Q: What does ML-DFT (r2SCAN) give for Sc<sub>7</sub>Ni<sub>2</sub>Bi<sub>2</sub> [Imm2]?
A: The magnetic moment per atom is 0.021 Bohr magnetons per atom.